{"formula": "amorphous B72Mg19Mo9 oxide", "xc": "ML-r2SCAN with HSE06's shift", "remark": "a learned potential made the glass; this method failed a lab check", "predicted E_Tauc [eV]": 4.49}
{"formula": "La0.5Bi0.5AlO3/KTaO3 on La0.5Y0.5ScO3(001)", "xc": "an ML model of a dielectric-dependent hybrid + spin-orbit coupling", "remark": "this method failed a lab check", "barrier height for electrons going from La0.5Bi0.5AlO3 to KTaO3 [eV]": -0.69}
{"formula": "A15 Ti3Sb", "xc": "ML-r2SCAN, quasi-harmonic to first order", "mean linear thermal expansion coefficient at room temperature from r2SCAN [×10⁻⁶ K⁻¹]": 9.8}
{"formula": "rhombohedral InBO3 (10-14)/rhombohedral Ga2O3 (10-11)", "xc": "ML-r2SCAN+rVV10 with HSE06 band edges", "barrier height for holes going from InBO3 to Ga2O3 [eV]": 0.13}
{"formula": "YbPdGe", "sg": "Imm2, orthorhombic", "case": "(010) facet", "xc": "ML-RPBE", "carbon adsorption energy calculated with the RPBE functional [eV]": 3.04}
{"formula": "Ba0.5Pb0.5Sn0.5Ti0.5O3/SrZr0.5Hf0.5O3 heterostructure on a (001) Sr0.5Pb0.5ZrO3 substrate", "xc": "an ML model of a dielectric-dependent hybrid + spin-orbit coupling", "remark": "this method failed a lab check", "barrier height for electrons going from Ba0.5Pb0.5Sn0.5Ti0.5O3 to SrZr0.5Hf0.5O3 [eV]": 1.56}
{"formula": "ScAs/Ge (111) interface", "xc": "ML-r2SCAN with HSE06 band edges", "remark": "this method failed a lab check", "Schottky barrier to the conduction band [eV]": 0.33}
{"formula": "Ta12PdGa3", "sg": "P4/m, tetragonal", "xc": "ML-DFT-r2SCAN", "enthalpy of formation [eV/atom]": -0.16}